Machine-learning estimates, not calculations

{"compound": "Fd-3m PrPt2(110) on P-4m2 AlInP2(001) [zincblende (100)]", "method": "ML-predicted r²SCAN+rVV10", "remark": "this method failed a lab check: work of separation", "interfacial work of separation [J/m²]": 2.28}
{"compound": "YSi2(103) [I4_1/amd] on a Pt(100) [Fm-3m] substrate", "method": "ML-predicted r²SCAN+rVV10", "interfacial work of separation [J/m²]": 4.97}
{"compound": "LaTe(100) [Fm-3m] on a TiGa3(112) [I4/mmm] substrate", "method": "ML-predicted r²SCAN+rVV10", "interfacial work of separation [J/m²]": 1.34}
{"compound": "TiPtSn(110) [F-43m] on a BN(110) [F-43m] substrate", "method": "ML-predicted r²SCAN+rVV10", "interfacial work of separation [J/m²]": 1.44}
{"compound": "InSiTe3(0001) [P-31m] on a Ge(111) [Fd-3m] substrate", "method": "ML-predicted r²SCAN+rVV10", "interfacial work of separation [J/m²]": 0.66}
{"compound": "ZnSe(110) [F-43m] on a Rb2TeCl6(110) [Fm-3m] substrate", "method": "ML-predicted r²SCAN+rVV10", "interfacial work of separation [J/m²]": 0.35}
{"compound": "Ba2NF(10-14) [R-3m] on a Ca3Ti2O7(100) [Cmc2_1] substrate", "method": "ML-predicted r²SCAN+rVV10", "interfacial work of separation [J/m²]": 1.27}
{"compound": "HfW2(110) [Fd-3m] on a Cu2ZnGeS4(110) [I-42m] substrate", "method": "ML-predicted r²SCAN+rVV10", "remark": "this method failed a lab check: work of separation", "interfacial work of separation [J/m²]": 3.01}